Machine-learning estimates, not calculations

Within ML-predicted r²SCAN+rVV10, tetragonal Mo2B(001) grown on hexagonal PtSn(10-10) is found to have a work of separation of 3 J/m².